Task: estimate the ML-r²SCAN result for a (123)-oriented surface of Mg5Sc6Sb (space group Immm, orthorhombic).
Answer: work function 3.73 eV